Estimates for ideal, clean interfaces

a film of CuInSe2(101) [I-42d] on ScNbO4(010) [P2/c] was studied in ML-r²SCAN+rVV10, where its work of separation equals 0.5 J/m².
Within ML-r²SCAN+rVV10, a film of CoGe2(110) [Cmce] on Rh(111) [Fm-3m] is found to have a work of separation of 4 J/m².
Within ML-r²SCAN+rVV10, a film of Rh(100) [Fm-3m] on InGaAs2(100) [P-4m2] [zincblende (110)] (remark: this method failed a lab check: work of separation) is found to have a work of separation of 3.2 J/m².
Within ML-r²SCAN+rVV10, a film of FeRh(110) [Pm-3m] on CuInTe2(001) [I-42d] (remark: this method failed a lab check: work of separation) is found to have a work of separation of 1.8 J/m².
a film of CuAl2(110) [I4/mcm] on AuSn(10-10) [P63/mmc] was studied in ML-r²SCAN+rVV10, where its work of separation equals 1.7 J/m².
a film of Na2HgO2(001) [I4/mmm] on PrOCl(001) [P4/nmm] was studied in ML-r²SCAN+rVV10, where its work of separation equals 0.2 J/m².
a film of ThTe(110) [Pm-3m] on AuSn(0001) [P63/mmc] was studied in ML-r²SCAN+rVV10, where its work of separation equals 2 J/m².
Within ML-r²SCAN+rVV10, a film of PbCl2(001) [Pnma] on MoSe2(0001) [P63/mmc] is found to have a work of separation of 0.3 J/m².
Within ML-r²SCAN+rVV10, Fd-3m Lu2Sn2O7(110) on Fm-3m K2S(110) is found to have a work of separation of 1 J/m².
a film of Pt6Si5(001) [P21/m] on BaAg5(10-10) [P6/mmm] was studied in ML-r²SCAN+rVV10, where its work of separation equals 2 J/m².
a film of PdAs2(111) [Pa-3] on Zr2InN(0001) [P63/mmc] was studied in ML-r²SCAN+rVV10, where its work of separation equals 3.8 J/m².
a film of NbN(100) [Fm-3m] on BaPd(010) [Cmcm] was studied in ML-r²SCAN+rVV10, where its work of separation equals 1 J/m².